Estimated by a model fitted to DFT

Q: What does ML-predicted r2SCAN+rVV10 give for a film of PdHg (101) on PbBr<sub>2</sub> (001) (remark: this method failed a lab check: work of separation)?
A: The interfacial work of separation is 0.52 J m⁻².

Task: estimate the ML-predicted r2SCAN+rVV10 result for a film of CrSi<sub>2</sub> (10-10) on SrH<sub>2</sub> (100).
Answer: interfacial work of separation 1.68 J m⁻²

Q: What does ML-predicted r2SCAN+rVV10 give for the Mo<sub>2</sub>N (100)–CuZn (110) interface (remark: this method has passed no lab check, and failed one on pairs that react)?
A: The interfacial work of separation is 2.79 J m⁻².

Q: What does ML-predicted r2SCAN+rVV10 give for Pm-3m Ti3AlC(100) on P6/mmm LaCu2(10-11)?
A: The interfacial work of separation is 2.38 J m⁻².

Task: estimate the ML-predicted r2SCAN+rVV10 result for a film of Au (100) on Ba<sub>3</sub>Nb<sub>2</sub>O<sub>8</sub> (0001) (remark: this method failed a lab check: work of separation).
Answer: interfacial work of separation 0.44 J m⁻²

Task: estimate the ML-predicted r2SCAN+rVV10 result for a film of LaPt<sub>2</sub> (111) on FePt (001).
Answer: interfacial work of separation 3.43 J m⁻²

Q: What does ML-predicted r2SCAN+rVV10 give for C2/m Ni3Sn4(001) on Im-3m Na(110)?
A: The interfacial work of separation is 1.14 J m⁻².

Q: What does ML-predicted r2SCAN+rVV10 give for a film of RuO<sub>2</sub> (101) on PtIn<sub>2</sub> (111)?
A: The interfacial work of separation is 1.23 J m⁻².

Task: estimate the ML-predicted r2SCAN+rVV10 result for a film of Re (10-11) on Si (100) (remark: this method failed a lab check: work of separation).
Answer: interfacial work of separation 4.36 J m⁻²

Task: estimate the ML-predicted r2SCAN+rVV10 result for a film of HoTl (111) on NaI (110) (remark: this method failed a lab check: work of separation).
Answer: interfacial work of separation 0.57 J m⁻²

Task: estimate the ML-predicted r2SCAN+rVV10 result for a film of TiSi<sub>2</sub> (010) (Cmcm) on CoAsS (010) (remark: this method failed a lab check: work of separation).
Answer: interfacial work of separation 2.39 J m⁻²

Task: estimate the ML-predicted r2SCAN+rVV10 result for a film of InS (010) on In<sub>6</sub>S<sub>7</sub> (100).
Answer: interfacial work of separation 0.92 J m⁻²